Estimates, from a fitted model

Columns: ML-estimated fundamental band gap [eV]; ML-estimated bulk modulus [GPa]; ML-estimated Debye temperature [K]
K$_{2}$PdBr$_{1.55}$Cl$_{2.45}$ | 1.7 14.2 170
Y4S7O5 | 2.5 72 340
Ba3Er2O5H2 | 3.7 80 300
KAsP$_{2}$S$_{6}$ | 2.8 16.1 210
FeTe2S3 | 1.0 32.9 240
Si$_{0.98}$Sn$_{0.02}$O$_{2}$ | 8.0 39.9 570
Ga0.48In0.52P (space group F-43m) | 1.9 78 360
EuMnSi$_{4}$N$_{7}$ | 2.6 181 650
RbAs$_{3}$O$_{8}$ (space group C2/c, monoclinic) | 4.1 59 380
CuGeKSe$_{3}$ | 1.5 25.5 190
La$_{1.9}$Dy$_{0.1}$VCoO$_{6}$ | 0.32 153 400
La3ZnGaSe7 | 2.2 54 230
Rb1.7K0.3TiCl6 | 2.4 14.6 180
BaLi$_{0.2}$Na$_{0.8}$B$_{5}$O$_{9}$ | 4.9 39.3 410
SnS$_{1.43}$Se$_{0.57}$ (space group P-3m1, trigonal) | 1.8 31.5 210
Ba$_{8}$Hf$_{2}$S$_{13}$ | 2.4 48.2 240